Properties predicted by machine learning for possibly hypothetical materials:

Formula, Theory, Remark, Work of separation [J/m²]
WSi-terminated W5Si3(110)–K(110) interface, ML-r2SCAN+rVV10, this method failed a lab check, 1.24
Nb(110) on C(111) (diamond structure), ML-r2SCAN+rVV10, this method failed a lab check, 2.93
LaScO3(001)–TiN(001) interface, ML-r2SCAN+rVV10, this method failed a lab check, 1.30
Pd(001) on Ta2C(01−11) (anti-CdI2 structure), ML-r2SCAN+rVV10, this method failed a lab check, 4.57
Ti2N(101)–Pd(001) interface, ML-r2SCAN+rVV10, this method failed a lab check, 4.18
Cd(0001) on AlN(11−20) (wurtzite structure), ML-r2SCAN+rVV10, this method failed a lab check, 0.90
LaOBr(001)–Cu(111) interface, ML-r2SCAN+rVV10, this method failed a lab check, 0.39
LaInO3(010)–Pt3Sn(111) interface, ML-r2SCAN+rVV10, this method failed a lab check, 2.00
Bi(0001) on Ni2Si(210) (Co2Si structure), ML-r2SCAN+rVV10, this method failed a lab check, 1.23
PbWO4(101)–Cu(001) interface, ML-r2SCAN+rVV10, this method failed a lab check, 0.68
TiO2-terminated BaTiO3(001)–La(111) interface, ML-r2SCAN+rVV10, this method failed a lab check, 2.80
W2C(101)–Au(001) interface, ML-r2SCAN+rVV10, this method failed a lab check, 3.12
HfGeO4(112)–Cd(0001) interface, ML-r2SCAN+rVV10, this method failed a lab check, 1.16
LaAlO3(10−10)–Sr(111) interface, ML-r2SCAN+rVV10, this method failed a lab check, 1.05
ZrO2-terminated BaZrO3(001)–Sr(001) interface, ML-r2SCAN+rVV10, this method failed a lab check, 1.19
Rh(001) on Mo2C(111) (ζ-Fe2N structure), ML-r2SCAN+rVV10, this method failed a lab check, 4.59